A fitted model's guesses for known or invented materials:

crystal, method, remark, density [g/cm³]
amorphous Sn76Si13Hf11 oxide, ML-r²SCAN+rVV10, a learned potential made the glass, 6.32